Predictions of a model fitted to DFT for known or invented materials.

When Mn in dilute solid solution in rhombohedral V (R-3m, No. 166) is calculated with ML-r²SCAN+rVV10, the heat of solution from its element is -0.18 eV.